# A fitted model's guesses for materials that may not exist

formula & space group & system & method & remark & result \\
\hline
MgGa2F6 & C2/c & - & ML-r²SCAN and HSE06 & - & static ε$_{r}$ 6.17 \\
Rh$_{4}$Zn$_{28}$Ta$_{3}$La$_{3}$ & C2/m & - & ML-PBEsol & - & bulk modulus K 114 GPa \\
Ni$_{3}$Sr$_{4}$O$_{9}$ & P321 & - & ML-r2SCAN & - & modulus of elasticity in shear 56 GPa \\
HfSr$_{4}$Si$_{9}$N$_{16}$ & P1 & - & ML-r2SCAN & - & m$_{e}$* 1.44 m_0 \\
Sc-Si-Al-O-N glass (cation ratio Sc:Si:Al = 41:32:27, N/(N+O) = 0.37) & - & - & an ML model of a learned potential & - & density ρ 3.28 g cm⁻³ \\
Y6GeO2N2 & C2/m & - & ML-r2SCAN & - & modulus of elasticity in shear 68 GPa \\
β-Al$_{0.5}$In$_{0.5}$GaO$_{3}$/β-Al$_{0.25}$In$_{0.25}$Ga$_{1.5}$O$_{3}$ heterostructure (substrate: β-Al$_{0.5}$In$_{0.25}$Ga$_{1.25}$O$_{3}$($\bar{2}$01)) & - & - & an ML model of a dielectric-dependent hybrid + SOC & this method failed a lab check & conduction band lineup (β-Al$_{0.25}$In$_{0.25}$Ga$_{1.5}$O$_{3}$ measured from β-Al$_{0.5}$In$_{0.5}$GaO$_{3}$) -0.02 eV \\
Pnma SrY2O4(001) on F-43m BAs(110), fit 3 & - & - & ML-r²SCAN+rVV10 with HSE06 band edges & - & valence band lineup (SrY$_{2}$O$_{4}$ measured from BAs) -3.26 eV \\
tetragonal SrS$_{2}$(112)/rhombohedral Bi$_{2}$GeTe$_{4}$(0001) & - & - & ML-r²SCAN+rVV10 & this method failed a lab check & work of separation 0.42 J/m^2 \\
CaCs$_{2}$SiO$_{4}$(010) slab & P2$_{1}$/c & - & ML-r2SCAN & - & γ$_{surf}$ 0.45 J/m^2 \\
monolayer SnS2 on In(001) & - & - & ML-r²SCAN+rVV10 with HSE06 band edges & this method failed a lab check & electron injection barrier 0.20 eV \\
Ho$_{6}$Cs$_{3}$Si$_{4}$Te$_{11}$S$_{2}$ & Cmm2 & - & ML-r2SCAN & - & bulk modulus K 26.8 GPa \\
RuSi & P213 & Sb on Si's site, in the growth that favours it most & ML-r²SCAN with HSE06 band edges & further charges may be stable & midgap formation energy 1.49 eV \\
CoAl(110) bonded to Pt$_{2}$Si(100) (ThH2 structure) & - & - & ML-r²SCAN+rVV10 & this method failed a lab check & work of separation 3.54 J/m^2 \\
film of amorphous Si$_{0.7}$La$_{0.3}$O$_{1.13}$N$_{0.48}$ on GaN & - & - & ML-r²SCAN with hybrid band edges & a learned potential made the glass; this method failed a lab check & electron tunneling barrier 2.59 eV \\
BaAu6O4 & Fm-3m & (111) surface, from the bulk band edges & ML-r²SCAN+U & - & E$_{vac}$ − E$_{VBM}$ 5.17 eV \\